Approximate values from a learned model for real and hypothetical materials.

When CaInGa (C2/m, no. 12) is calculated with ML-r²SCAN, the resistivity at 300 K is 31.1 μΩ cm. We ran ML-PBEsol on MgCuSi (P4/nmm, no. 129) and found that its resistivity at 300 K is 8.2 μΩ cm. When Zr3N2 (R-3m) is calculated with ML-r²SCAN, the resistivity at 300 K is 38.3 μΩ cm. When nickel polonide (NiPo) (P63/mmc, no. 194) is calculated with ML-PBEsol with spin–orbit coupling, the resistivity at 300 K is 21.5 μΩ cm. When Pd8PtSb2 (Immm, no. 71) is calculated with ML-r²SCAN, the resistivity at 300 K is 17.2 μΩ cm. We ran ML-PBEsol with spin–orbit coupling on YbIn2 (P63/mmc, no. 194) and found that its resistivity at 300 K is 19.7 μΩ cm. We ran ML-r²SCAN on Zr2WN4 (C2/m) and found that its resistivity at 300 K is 85 μΩ cm. When Sc5Al3C (P63/mcm) is calculated with ML-r²SCAN, the resistivity at 300 K is 134 μΩ cm. When NaNb4Cr2O14 (P312, no. 149) is calculated with ML-PBEsol, the resistivity at 300 K is 129 μΩ cm. When LaRh2Si2 (I4/mmm, no. 139) is calculated with ML-r²SCAN, the resistivity at 300 K is 22.3 μΩ cm. When Co8TeIrN2 (C2/m, no. 12) is calculated with ML-PBEsol, the resistivity at 300 K is 81 μΩ cm. When W2RuAl4B2 (Pmmn, no. 59) is calculated with ML-PBEsol, the resistivity at 300 K is 32.8 μΩ cm. When tin (Sn) (Im-3m, no. 229) is calculated with ML-r²SCAN, the resistivity at 300 K is 9.8 μΩ cm. When HoVMo4 (P6/mmm, no. 191) is calculated with ML-r²SCAN, the resistivity at 300 K is 21.1 μΩ cm. When ScFe4Ga (F-43m, no. 216) is calculated with ML-PBEsol with spin–orbit coupling, the resistivity at 300 K is 55 μΩ cm. We ran ML-PBEsol on Al8Se (I4/mmm, no. 139) and found that its resistivity at 300 K is 7.5 μΩ cm.